Properties predicted by machine learning (not calculations).

We ran ML-r²SCAN+rVV10 on the Ni2B(101)/Ir(111) interface (remark: this method failed a lab check) and found that its work of separation is 4.69 J m-2.